Learned estimates of DFT results for possibly hypothetical materials (not first-principles results).

| Compound | Symmetry | System | Method | Remark | Result |
|---|---|---|---|---|---|
| Ca<sub>3</sub>Dy<sub>2</sub>Cr<sub>3</sub>P<sub>5</sub> | Pmmn, No. 59 | neutral Ca-site vacancy, Ca-rich | ML-r²SCAN | - | E<sub>f</sub> 2.7 eV |
| CsNa2Sb | Pmmn | - | ML-r2SCAN+rVV10 | - | conduction-band effective mass 0.16 mₑ |
| amorphous GaSiSbS (atomic ratio Ga:Si:Sb:S = 33:9:23:35) | - | - | an ML model of a learned potential | - | density ρ 4.2 g/cc |
| CaHfO<sub>3</sub>/PbTi<sub>0.75</sub>Sn<sub>0.25</sub>O<sub>3</sub> interface, pseudomorphic on KTaO<sub>3</sub>(001) | - | - | an ML model of a dielectric-dependent hybrid with spin–orbit coupling | this method failed a lab check | valence band lineup (first layer measured from the second layer) -1.4 eV |
| Rh3I2Br6N | P21/m | - | ML-r2SCAN+rVV10 | - | bulk modulus 23 GPa |
| HfZrRhCu | Amm2, No. 38 | - | ML-r²SCAN | - | bulk modulus 151 GPa |
| amorphous Ge–Hf–Zr–O (17 at.% Ge, 10.7 at.% Hf, 5.7 at.% Zr and 66.7 at.% O) | - | - | ML-r2SCAN+rVV10 | a learned potential made the glass | ΔE<sub>f</sub> -2.7 eV atom⁻¹ |
| Ta (110) bonded to olivine-structured BeAl<sub>2</sub>O<sub>4</sub> (100) | - | - | ML-r2SCAN+rVV10 | this method failed a lab check | interface separation energy 2.1 J/m2 |
| Sb (0001) bonded to Al<sub>2</sub>O<sub>3</sub> (01−12) (corundum type) | - | - | ML-r2SCAN+rVV10 | this method failed a lab check | interface separation energy 0.4 J/m2 |
| SrRu<sub>2</sub>AlGe | P-4m2, No. 115 | - | ML-r²SCAN | - | plasma frequency 3.6 eV |
| BaSnO<sub>3</sub> (100) covered by LuTaO<sub>4</sub> (010) | - | - | ML-r2SCAN+rVV10 with HSE06 band edges | - | valence band lineup (film measured from the substrate) -1.1 eV |
| SiO<sub>2</sub>/HfO<sub>2</sub> (amorphous, oxide dipole layer with Ta/Y = 50/50, Ta + Y dose: 10.9×10¹⁴ atoms/cm²) | - | - | ML-r²SCAN | a learned potential made the glass; this method failed a lab check; the HfO2 is largely crystalline | ΔV<sub>T</sub> -0.19 V |
| Fm-3m Cu(111) on Fd-3m MgRh2O4(100) | - | - | ML-r2SCAN+rVV10 with HSE06 band edges | this method failed a lab check | electron Schottky barrier 1.8 eV |
| RbPb<sub>2</sub>MnCl<sub>8</sub> | P-1, No. 2 | - | ML-r2SCAN+U+rVV10 | - | E<sub>form</sub> -1.5 eV atom⁻¹ |
| Hf<sub>4</sub>Cr<sub>4</sub>GaGe<sub>3</sub> | Pnma, No. 62 | - | ML-GGA-PBEsol | - | estimated E<sub>gap</sub> 0.0 eV |
| IrGa<sub>2</sub>Sn<sub>4</sub> | R-3m, No. 166 | - | ML-r²SCAN | - | plasma frequency 5.3 eV |
| PdGa5 on SiGe(001) | - | - | ML-r2SCAN with HSE06 band edges | this method failed a lab check | electron Schottky barrier 0.8 eV |
| amorphous Hf84Ti7Mo5Mg4 oxide | - | - | ML-r2SCAN with HSE06's shift | a learned potential made the glass; this method failed a lab check | estimated Tauc bandgap E<sub>g</sub> 4.2 eV |
| Ag<sub>2</sub>Cd | Fd-3m, No. 227 | (100) facet | ML-r²SCAN | - | γ<sub>surf</sub> 0.9 J/m2 |
| Mg2BN2Cl | C2/m | (11-2) surface | ML-r2SCAN+rVV10 | - | γ<sub>surf</sub> 0.8 J/m2 |
| Sc<sub>12</sub>Zn<sub>3</sub>Po<sub>2</sub>GeC<sub>6</sub> | P2<sub>1</sub>, No. 4 | (110) facet | ML-r²SCAN | - | electron work function 3.5 eV |
| Ba<sub>4</sub>InSb | P4/mmm, No. 123 | - | ML-r²SCAN | - | estimated E<sub>gap</sub> 0.0 eV |
| K2InPuO6 | Fm-3m | - | ML-r²SCAN | - | optical dielectric constant 5.1 |
| ZrPdGa | Pnma, No. 62 | - | ML-r²SCAN | - | E<sub>form</sub> -0.8 eV atom⁻¹ |
| amorphous Sn54In24Nb22 oxide | - | - | ML-r2SCAN+rVV10 | a learned potential made the glass | density ρ 6.2 g/cc |
| ScHf<sub>2</sub>Zn | I4/mmm, No. 139 | (103) facet | an ML model of the study of adsorption in HSE06 (starting from r2SCAN's structures) | - | HSE06 adsorption energy of CH<sub>3</sub> -0.4 eV |
| ZrGeCu | Cmcm, No. 63 | (101) facet | ML-r²SCAN | - | electron work function 4.2 eV |
| InGdO<sub>3</sub> | Cc, No. 9 | (010) facet | ML-r²SCAN | - | γ<sub>surf</sub> 1.2 J/m2 |
| Co<sub>3</sub>Pb<sub>4</sub> | R-3m, No. 166 | (10-11) facet | ML-RPBE | - | RPBE adsorption energy of CO -1.3 eV |
| Nd (0001) deposited on ScPdSb (100) | - | - | ML-r2SCAN+rVV10 | this method failed a lab check | work of separation per unit area 2.1 J/m2 |
| amorphous Te63Al28Nb9 oxide | - | - | ML-r2SCAN with HSE06's shift | a learned potential made the glass; this method failed a lab check | estimated Tauc bandgap E<sub>g</sub> 3.8 eV |
| Sr3Te2O9 | C2/c | Te vacancy, in the growth that favours it most | ML-r2SCAN with HSE06 band edges | further charges may be stable | formation energy with the Fermi level at midgap 6.5 eV |